However they are worded, all statements below give machine-learned estimates of the named method's results, not calculations or measurements. Some random noise has been added.

For reference, the ML-estimated HSE06 defect binding energy (pair and separate parts all uncharged, positive means bound) for a complex of Zn at an interstitial site and substitutional Fe on the Ga site at nearest-neighbour separation in InGaAs2 is 0.5 eV.
With exchange and correlation described by ML-estimated HSE06, the binding energy for a single S interstitial captured by the O vacancy in tetragonal SrTiO3 (remark: all defects neutral) is 6.0 eV.
Applied to interstitial W paired with interstitial Li at nearest-neighbour distance in bixbyite Y2O3, ML-estimated HSE06 gives the defect binding energy (pair and separate parts all uncharged, positive means bound) as 0.5 eV.
The binding energy for the Pd_Zn substitutional defect as a nearest neighbour of an extra Co atom between lattice sites in zinc-blende ZnTe (remark: all defects neutral), according to ML-estimated HSE06, is 1.4 eV.
Result for a single Pt interstitial next to the O_i defect in crystalline InGaZnO4, with Ga and Zn ordered in rows, ML-estimated HSE06 level, binding energy (drop in energy from two distant neutral defects to one neutral pair): 2.4 eV.
In the ML-estimated HSE06 description of a single S adatom in the first coordination shell of Zr on the Mo sublattice in monolayer MoSe2, the complex binding energy (sum of the two neutral formation energies minus that of the neutral pair) is 0.9 eV.
With the ML-estimated HSE06 functional, the binding energy for the Si-on-Ge substitution adjacent to S at a site normally held by O in rutile GeO2 (remark: all defects neutral) works out to 0.9 eV.
ML-estimated HSE06 | the Ca_Ga substitutional defect immediately neighbouring Cd substituting for Zn in InGaZnO4 (P2/m) | pair dissociation energy (energy needed to split the neutral pair into isolated neutral defects) | about 0.2 eV
Applied to the Na interstitial captured by the O vacancy in zircon, ZrSiO4, ML-estimated HSE06 gives the binding energy (energy released when two neutral defects form a neutral pair) as 1.8 eV.
Going by ML-estimated HSE06, the pairwise binding energy for a pair of adjacent defects in zinc-blende ZnSe comprising the Si_Se substitutional defect and Sb occupying one Se site (remark: all defects neutral) should be 1.13 eV.
The pair dissociation energy (energy needed to split the neutral pair into isolated neutral defects) for the 1NN complex of an interstitial Pt atom with the Y_Sc substitutional defect in Sc2O3, according to ML-estimated HSE06, is about 1.28 eV.
Entry for the nearest-neighbour pair of Sb on a host lattice site and interstitial Cl in diamond: ML-estimated HSE06 pair binding energy (neutral charge states, negative if unbound) = about 3.8 eV.
ML-estimated HSE06 | the Ga-on-Zr substitution and P occupying one Si site on neighbouring sites in zircon, ZrSiO4 (remark: all defects neutral) | pair binding energy | 5.5 eV
The binding energy (drop in energy from two distant neutral defects to one neutral pair) obtained with ML-estimated HSE06 for the 1NN complex of Pd occupying one Ga site with the V_As defect in GaAs (F-43m) is 1.93 eV.
With exchange and correlation described by ML-estimated HSE06, the defect binding energy (pair and separate parts all uncharged, positive means bound) for the nearest-neighbour configuration of a single Li interstitial and substitutional Ge on the N site in Si2N2O is 3.95 eV.
The table lists the ML-estimated HSE06 pair stabilization energy (energy saved by combining two neutral defects into a neutral complex) for Ge substituting for Ca with H occupying one F site as its nearest neighbour in fluorite CaF2 as 4.3 eV.
